Neural-network predictions (not first-principles results).

ML-r2SCAN+rVV10 run on Bi in C2/m, dilute Sn solute finished: heat of solution from its element = 0.20 eV
ML-r2SCAN+rVV10 run on Ta2AlC(0001) [P6_3/mmc] on a ZnO(10-10) [P6_3mc] substrate (remark: this method failed a lab check) finished: work of separation = 3.13 J/m²